Estimated by a model fitted to DFT

crystal  theory  remark  work of separation [J/m²]
P-62m TaN(10-10) on Pm-3m NiAl(110)  surrogate r²SCAN+rVV10  -  3.21
P-3m1 Ta2C(10-10) on Cmcm CaPtO3(001)  surrogate r²SCAN+rVV10  this method failed a lab check: work of separation  4.4
Ag(100) [Fm-3m] on ZrSi2(010) [Cmcm]  surrogate r²SCAN+rVV10  -  2.35
shcherbinaite-structured V2O5(001)–Be(0001) interface  surrogate r²SCAN+rVV10  this method failed a lab check: a work of adhesion's change between two substrates  2.01
α-MoB-structured WB(112)–Mo(110) interface  surrogate r²SCAN+rVV10  this method has passed no lab check, and failed one on pairs that react  5.01
Pt2Si3(0001) [P6_3/mmc] on Ca3AsN(110) [Pnma]  surrogate r²SCAN+rVV10  this method failed a lab check: work of separation  1.8
P4/mmm TiAl(110) on Cmce FeSi2(110)  surrogate r²SCAN+rVV10  this method failed a lab check: work of separation  3.25
orthorhombic perovskite-structured CaZrO3(001)–Ni(001) interface  surrogate r²SCAN+rVV10  this method failed a lab check: a work of adhesion's change between two substrates  1.68
P212121 GeF2(101) on P-3m1 ZrSe2(0001)  surrogate r²SCAN+rVV10  -  0.2
MgCu2(110) [Fd-3m] on GaPO4(10-12) [P3_121]  surrogate r²SCAN+rVV10  this method failed a lab check: work of separation  1.99
P4/mmm PdHg(101) on P42/nmc ZrO2(101)  surrogate r²SCAN+rVV10  this method failed a lab check: work of separation  0.68
Ti6O(0001) [P-31c] on ScS(100) [Fm-3m]  surrogate r²SCAN+rVV10  -  2.35
KTbS2(0001) [R-3m] on ZnSe(110) [F-43m]  surrogate r²SCAN+rVV10  -  0.24
Co2Si(100) [Pnma] on Nb2B3(010) [Cmcm]  surrogate r²SCAN+rVV10  -  5.75
HfRu(100) [Pm-3m] on SrO(100) [Fm-3m]  surrogate r²SCAN+rVV10  this method failed a lab check: work of separation  1.3
MnPd(101) [P4/mmm] on LuIr2(100) [Fd-3m]  surrogate r²SCAN+rVV10  -  3.8
K2O(111) [Fm-3m] on BeO(10-10) [P6_3mc]  surrogate r²SCAN+rVV10  -  0.4
Ni3P(110) [I-4] on KDyS2(10-14) [R-3m]  surrogate r²SCAN+rVV10  this method failed a lab check: work of separation  1.04
ScRh3(100) [Pm-3m] on SnTe(100) [Fm-3m]  surrogate r²SCAN+rVV10  this method failed a lab check: work of separation  2.95
Pd3Sn(111) [Pm-3m] on BaS3(001) [P-42_1m]  surrogate r²SCAN+rVV10  this method failed a lab check: work of separation  1.2
RuO2(101) [P4_2/mnm] on PaN(100) [Fm-3m]  surrogate r²SCAN+rVV10  -  4.57
Sn-ended orthorhombic perovskite-structured CaSnO3(010)–Co(0001) interface  surrogate r²SCAN+rVV10  this method failed a lab check: a work of adhesion's change between two substrates  1.99
K3Sb(0001) [P6_3/mmc] on LaAlO3(10-11) [R-3c]  surrogate r²SCAN+rVV10  -  0.81
I4/mmm La2BiO2(101) on P-3m1 MgCl2(0001)  surrogate r²SCAN+rVV10  this method failed a lab check: work of separation  0.39
CoSi2(110) [Fm-3m] on LaZn(111) [Pm-3m]  surrogate r²SCAN+rVV10  -  2.72
anti-CdI2-structured Ta2C(01−11)–Co(0001) interface  surrogate r²SCAN+rVV10  this method has passed no lab check, and failed one on pairs that react  4.11
PdGa(110) [P2_13] on Cu15Si4(110) [I-43d]  surrogate r²SCAN+rVV10  -  2.97
Ta2C(0001) [P-3m1] on LaTe(100) [Fm-3m]  surrogate r²SCAN+rVV10  -  2
TaO2(110) [P4_2/mnm] on RbSmS2(0001) [R-3m]  surrogate r²SCAN+rVV10  this method failed a lab check: work of separation  0.31
V3S(101) [I-42m] on Mo2C(010) [Pbcn]  surrogate r²SCAN+rVV10  -  4.92
FeSn(0001) [P6/mmm] on WSe2(0001) [P6_3/mmc]  surrogate r²SCAN+rVV10  this method failed a lab check: work of separation  0.36
FePd(101) [P4/mmm] on TmIn3(100) [Pm-3m]  surrogate r²SCAN+rVV10  -  2.7